Crystal	Space group	Method	Remark	Result
LiCa3Ni8O16	Pm	ML-PBEsol+U	without LO-TO splitting	ω_max(Γ) 664 1/cm
rock salt-structured LiF (110) with a Pb (111) overlayer	-	ML-r2SCAN+rVV10 with HSE06 band edges	-	φ_Bn 5.95 eV